Surrogate-model predictions

- hexagonal GaN, Ge–Cr complex (Ge(Ga)–Crᵢ): surrogate HSE06 (remark: shallow levels aren't counted) ε(2+/1+) − Ev 2.13 eV
- monoclinic ZrO2 in P21/c, Ga on Zr's site next to interstitial Be: estimated HSE06 (remark: shallow levels aren't counted) ε(1−/2−) − Ev 5.18 eV
- InGaZnO4 in P2/m, Sr on Zn's site next to a vacancy of O, an ordered alloy: ML-estimated HSE06 complex binding energy (neutral pair from neutral constituents, positive = bound) 0.34 eV
- 4H-SiC in P63mc, F on C's site next to interstitial vanadium (V, which isn't a vacancy): estimated HSE06 (remark: shallow levels aren't counted) ε(1+/0) − Ev 1.94 eV
- α-Al2O3 in R-3c, As on Al's site next to Zn on Al's site: estimated HSE06 complex binding energy (neutral pair from neutral constituents, positive = bound) 3.37 eV
- ZB AsGa, Ge–Cl complex (Ge(Ga)–Clᵢ): surrogate HSE06 complex binding energy ((Ge(Ga)–Clᵢ)× formed from Ge(Ga)• + Clᵢ′, positive = bound) 0.5 eV
- monoclinic HfO₂ in P2₁/c, monoclinic, Ni–Sn complex (Ni(Hf)–Sn(Hf)): ML-predicted HSE06 (remark: shallow levels aren't counted) ε(0/1−) − Ev 1.57 eV
- zinc-blende Si₀.₅Ge₀.₅, Ca–vacancy complex (Ca(Ge)–Va(Si)), alloy with ordered site occupancy: estimated HSE06 (remark: shallow levels aren't counted) ε(1+/0) − Ev 0.03 eV
- α-quartz O₂Si, Ca–N complex (Ca(Si)–N(O)): ML-estimated HSE06 complex binding energy (Fermi level at the valence band maximum, positive = bound) 3.73 eV
- cubic In₂O₃, Hf–Nb complex (Hf(In)–Nb(In)): surrogate HSE06 complex binding energy (Fermi level at the host's own trapped hole's level, positive = bound) -0.57 eV
- zircon-type O₄SiZr, As–Mn complex (As(Zr)–Mn(Si)): ML-estimated HSE06 (remark: shallow levels aren't counted) ε(3−/4−) − Ev 6.29 eV
- wurtzite AlN in P63mc, Si on Al's site next to Sn on Al's site: ML-estimated HSE06 complex binding energy (Fermi level in the middle of the gap, positive = bound) -0.5 eV